Task: estimate the ML-r2SCAN+rVV10 result for Sn1 Te2 in P-3m1, trigonal.
Answer: ε2 at 1.25 eV excluding the intraband (Drude) term 18.4

Q: What does ML-r2SCAN meta-GGA give for Sc6AlAs2S3 in C2/m?
A: The ε2 at 1.25 eV excluding the intraband (Drude) term is 15.9.

Q: What does ML-r2SCAN meta-GGA give for BaCaPt2Sn2 in P-3m1?
A: The ε2 at 1.25 eV excluding the intraband (Drude) term is 13.1.

Q: What does ML-r2SCAN meta-GGA give for Au3 Bi2 Zr3 in Pmmn, orthorhombic?
A: The ε2 at 1.25 eV excluding the intraband (Drude) term is 27.0.